Surrogate-model predictions

hexagonal SrP(10-10)/cubic Ge(100) was studied in ML-predicted r2SCAN+rVV10, where its separation work equals 1.6 J/m2.

tetragonal ZrSiSe(001)/orthorhombic CuSe2(001) was studied in ML-predicted r2SCAN+rVV10, where its separation work equals 0.28 J/m2.